Rough figures, taken from calculations and perturbed at random

- 2H-WS2 in P6_3/mmc, C replacing S paired with C replacing S: approximate HSE06 trap level Et − Ev (−/2−) 0.86 eV
- sapphire (Al2O3), Ca replacing Al paired with F replacing O: approximate HSE06 trap level Et − Ev (0/2−) 7.56 eV
- wurtzite GaN in P63mc, C on Ga's site next to C on Ga's site: approximate HSE06 trap level Et − Ev (3+/2+) -0.04 eV
- ZnO, Al replacing Zn paired with Mg replacing Zn: approximate HSE06 pair binding energy (Al_Zn• + Mg_Zn× ⇌ (Al_Zn–Mg_Zn)•, positive = bound) 0.13 eV
- beta-Si3N4, Al replacing Si paired with C replacing N: approximate HSE06 pair binding energy (Al_Si× + C_N• ⇌ (Al_Si–C_N)•, positive = bound) -0.08 eV
- diamond (C), S on a lattice site paired with S on a lattice site: approximate HSE06 trap level Et − Ev (−/2−) 5.12 eV
- ordered Hf0.5Zr0.5O2 in Pc, Al replacing Hf paired with W replacing Hf, atomically ordered alloy: approximate HSE06 trap depth Ec − Et (0/−) 1.39 eV
- quartz (SiO2) in P3_221, P replacing Si paired with a Si vacancy: approximate HSE06 (remark: P_Si–v_Si(-1) has rearranged away from the named sites; the host may rearrange around P_Si–v_Si(-1); the host may rearrange around v_Si(-2)) pair binding energy (P_Si• + V_Si′′ ⇌ (P_Si–V_Si)′, positive = bound) 3.3 eV
- LaAlO3 in R-3c, Sb migration by the interstitial mechanism, rhombohedral, charge +3: approximate HSE06 3D migration barrier 1.8 eV
- zinc-blende GaSb in F-43m, Be on Ga's site next to Be on Ga's site: approximate HSE06 pair binding energy (Fermi energy at mid-gap, positive = bound) -0.4 eV
- TiO2 in I4_1/amd, diffusion of O-site S via O vacancies, anatase, q = +2: approximate HSE06 3D migration barrier 1.89 eV
- InP, diffusion of interstitial Mn, q = +2, unpaired electrons: 5: approximate r²SCAN 3D migration barrier 1.07 eV
- 4H-SiC, F replacing C paired with Sc replacing Si: approximate HSE06 pair binding energy (F_C× + Sc_Si′ ⇌ (F_C–Sc_Si)′, positive = bound) 2.27 eV
- c-In2O3, Al replacing In paired with Al replacing In: approximate HSE06 pair binding energy (Al_In× + Al_In• ⇌ (Al_In–Al_In)•, positive = bound) -0.08 eV
- zinc-blende ZnSe in F-43m, vacancy of Se next to a vacancy of Se: approximate HSE06 pair binding energy (neutral pair from neutral constituents, positive = bound) 0.14 eV
- InGaZnO4 in P2/m, Mg replacing Zn paired with Sn replacing Ga, atomically ordered alloy: approximate HSE06 pair binding energy (neutral pair from neutral constituents, positive = bound) 0.44 eV